Learned estimates of DFT results for real and hypothetical materials (not simulated directly).

1. HfO2 (No. 14), Fe_i: ML-r2SCAN, against HSE06's band edges ionization energy of the deepest defect level, measured from the nearer band edge 2.6 eV
2. C24H40O2 (Cm): ML-r²SCAN double refraction 0.08
3. Zr3CuAu15 (No. 194): ML-r²SCAN solar absorptance of an opaque sample 40 %
4. Al(NO3)2F (No. 100): ML-r²SCAN r2SCAN band gap before spin-orbit correction 3.8 eV
5. PdAu5Zn6 (Cmmm): ML-r²SCAN minimum unscreened plasma energy over polarizations 8.3 eV
6. Ac2TiN3H (Immm): ML-r²SCAN r2SCAN band gap before spin-orbit correction 0.4 eV
7. AuO4 (No. 43): ML-HSE refractive index (RI) 2.3
8. SrZnMnGaO5 (No. 5): ML-r2SCAN+U and HSE06 maximum thickness-shear electromechanical coupling coefficient k² 6 %